According to ML-HSE06 with spin–orbit coupling, the interface of Ge0.25Si0.75 with Ge0.875Si0.125, coherently strained to (001)-oriented GaAs (remark: this method failed a lab check) has a hole barrier from the first layer into the second of -0.4 eV.
According to ML-HSE06 with spin–orbit coupling, the interface of InSb0.0625As0.9375 with InSb0.25As0.75, coherently strained to (001)-oriented In0.875Al0.125As (remark: this method failed a lab check) has a hole barrier from the first layer into the second of -0.2 eV.
At the ML-HSE06 with spin–orbit coupling level, GaAs0.5625Sb0.4375/In0.3125Al0.0625Ga0.625As0.8125P0.1875 on GaAs(001) (remark: this method failed a lab check) shows a hole barrier from the first layer into the second of 0.6 eV.
According to ML-HSE06 with spin–orbit coupling, the interface of Ge0.90625Si0.09375 with Si0.5Ge0.46875Sn0.03125, coherently strained to (001)-oriented GaP (remark: this method failed a lab check) has a hole barrier from the first layer into the second of 0.4 eV.
At the ML-HSE06 with spin–orbit coupling level, the interface of Mg0.9375Hg0.0625S with In0.0625Al0.9375P0.5625Sb0.4375, coherently strained to (001)-oriented GaAs (remark: this method failed a lab check) shows a hole barrier from the first layer into the second of -2.4 eV.
According to ML-HSE06 with spin–orbit coupling, the interface of Al0.9375In0.0625P with Ga0.8125In0.1875P, coherently strained to (001)-oriented In0.25Ga0.75As (remark: this method failed a lab check) has a hole barrier from the first layer into the second of -0.5 eV.
According to ML-HSE06 with spin–orbit coupling, the interface of Al0.3125Ga0.6875As0.75Sb0.25 with Al0.375In0.625P, coherently strained to (001)-oriented In0.125Ga0.875As (remark: this method failed a lab check) has a hole barrier from the first layer into the second of 0.8 eV.
According to ML-HSE06 with spin–orbit coupling, the interface of In0.5625Ga0.4375As0.125P0.875 with In0.125Al0.875As0.6875P0.3125, coherently strained to (001)-oriented GaAs (remark: this method failed a lab check) has a hole barrier from the first layer into the second of 0.2 eV.
At the ML-HSE06 with spin–orbit coupling level, In0.125Ga0.875As0.8125P0.1875/GaP0.5625Sb0.4375 on GaAs(001) (remark: this method failed a lab check) shows a hole barrier from the first layer into the second of -0.4 eV.
At the ML-HSE06 with spin–orbit coupling level, the interface of In0.125Al0.6875Ga0.1875As with AlP0.125As0.875, coherently strained to (001)-oriented GaAs (remark: this method failed a lab check) shows a hole barrier from the first layer into the second of 0.3 eV.
At the ML-HSE06 with spin–orbit coupling level, the interface of In0.375Ga0.625As0.9375Sb0.0625 with GaSb0.6875As0.3125, coherently strained to (110)-oriented InP (remark: this method failed a lab check) shows a hole barrier from the first layer into the second of -0.5 eV.
At the ML-HSE06 with spin–orbit coupling level, the interface of InAs with In0.25Al0.1875Ga0.5625Sb, coherently strained to (001)-oriented In0.375Al0.625As (remark: this method failed a lab check) shows a hole barrier from the first layer into the second of -0.8 eV.
According to ML-HSE06 with spin–orbit coupling, the interface of In0.75Ga0.25As0.4375P0.5625 with GaSb, coherently strained to (110)-oriented InP (remark: this method failed a lab check) has a hole barrier from the first layer into the second of -1.1 eV.
At the ML-HSE06 with spin–orbit coupling level, the interface of In0.5625Ga0.4375As0.125P0.875 with AlAs, coherently strained to (001)-oriented GaAs (remark: this method failed a lab check) shows a hole barrier from the first layer into the second of 0.2 eV.
According to ML-HSE06 with spin–orbit coupling, In0.0625Ga0.9375As/In0.25Ga0.75P on GaAs(001) (remark: this method failed a lab check) has a hole barrier from the first layer into the second of 0.4 eV.
At the ML-HSE06 with spin–orbit coupling level, the interface of Ga0.6875In0.3125P with In0.3125Al0.6875As0.75Sb0.25, coherently strained to (110)-oriented GaAs (remark: this method failed a lab check) shows a hole barrier from the first layer into the second of -0.7 eV.
According to ML-HSE06 with spin–orbit coupling, the interface of InP with MgSe0.1875S0.8125, coherently strained to (110)-oriented Ge (remark: this method failed a lab check) has a hole barrier from the first layer into the second of 2.0 eV.
At the ML-HSE06 with spin–orbit coupling level, Al0.375Ga0.625As0.625P0.375/In0.3125Ga0.6875As0.9375P0.0625 on GaAs(001) (remark: this method failed a lab check) shows a hole barrier from the first layer into the second of -0.4 eV.
At the ML-HSE06 with spin–orbit coupling level, In0.875Ga0.125As/In0.5Ga0.5As0.75Sb0.25 on InP(001) (remark: this method failed a lab check) shows a hole barrier from the first layer into the second of -0.2 eV.
According to ML-HSE06 with spin–orbit coupling, the interface of Al0.0625Ga0.9375P0.375Sb0.625 with Al0.125Ga0.875As0.1875Sb0.8125, coherently strained to (001)-oriented InP (remark: this method failed a lab check) has a hole barrier from the first layer into the second of -0.3 eV.
According to ML-HSE06 with spin–orbit coupling, the interface of In0.0625Ga0.9375As0.6875Sb0.3125 with Al0.6875Ga0.3125As0.375Sb0.625, coherently strained to (001)-oriented In0.125Al0.875Sb (remark: this method failed a lab check) has a hole barrier from the first layer into the second of 0.3 eV.
According to ML-HSE06 with spin–orbit coupling, Hg0.3125Zn0.6875S0.75Se0.25/MgS on GaAs(110) (remark: this method failed a lab check) has a hole barrier from the first layer into the second of 1.4 eV.
At the ML-HSE06 with spin–orbit coupling level, the interface of In0.625Ga0.375As0.5625P0.4375 with In0.75Al0.0625Ga0.1875As0.8125Sb0.1875, coherently strained to (001)-oriented GaSb (remark: this method failed a lab check) shows a hole barrier from the first layer into the second of -0.1 eV.
At the ML-HSE06 with spin–orbit coupling level, GaAs/Si0.1875Ge0.8125 on GaAs(001) (remark: this method failed a lab check) shows a hole barrier from the first layer into the second of -0.4 eV.